Surrogate-model predictions

Within ML-estimated r²SCAN+rVV10, Pm-3m Sr3SnO(100) on P63/mmc Co(0001) is found to have a work of separation of 1.98 J/m^2.